Surrogate-model predictions for real and hypothetical materials (not calculations):

[ML-r2SCAN] UTi2N3 (space group #164): room-temperature resistivity = 39 uOhm cm
[ML-PBEsol] Ba3Fe3Si6As (space group R-3m): room-temperature resistivity = 98 uOhm cm
[ML-r2SCAN] Nb2C (space group #227): room-temperature resistivity = 37 uOhm cm
[ML-r2SCAN] LaCu2Ge2 (space group #139): room-temperature resistivity = 15 uOhm cm
[ML-r2SCAN] Zr3Sn2B4 (space group #164): room-temperature resistivity = 20 uOhm cm
[ML-r2SCAN] Sc3HfN4 (space group Pm-3m): room-temperature resistivity = 11 uOhm cm
[ML-r2SCAN] Pd6CuBi (space group #123): room-temperature resistivity = 25 uOhm cm
[ML-r2SCAN] Zr8BiC4Se (space group #63): room-temperature resistivity = 56 uOhm cm
[ML-PBEsol] Ba2InO4 (space group #139): room-temperature resistivity = 86 uOhm cm
[ML-r2SCAN] Sr2Nd3Te6 (space group #12): room-temperature resistivity = 47 uOhm cm
[ML-r2SCAN] W2B3 (space group #63): room-temperature resistivity = 20 uOhm cm
[ML-r2SCAN] CeAu2Ge2 (space group C2/m): room-temperature resistivity = 49 uOhm cm